Machine-learning estimates.

crystal  space group  theory  remark  result
InₓGa₁₋ₓAs (x = 0.25)/AlAs₁₋ₓSbₓ (x = 0.4375) heterojunction grown on Ge(110)  -  ML-HSE06 + SOC  this method failed a lab check  valence band offset (In₀.₂₅Ga₀.₇₅As relative to AlAs₀.₅₆₂₅Sb₀.₄₃₇₅) -0.05 eV
In₀.₈₇₅Ga₀.₁₂₅As₀.₂₅P₀.₇₅/Al₀.₃₁₂₅Ga₀.₆₈₇₅As₀.₁₈₇₅Sb₀.₈₁₂₅ heterojunction grown on InP(001)  -  ML-HSE06 + SOC  this method failed a lab check  conduction band offset (Al₀.₃₁₂₅Ga₀.₆₈₇₅As₀.₁₈₇₅Sb₀.₈₁₂₅ relative to In₀.₈₇₅Ga₀.₁₂₅As₀.₂₅P₀.₇₅) 0.75 eV
AuCa₂Sb  P1  ML-r2SCAN+rVV10  -  m_e* 0.42 mₑ
Ru₅Si₃ (100)/c-BN (110)  -  ML-r2SCAN+rVV10 with HSE06 band edges  this method failed a lab check  electron barrier height 3.09 eV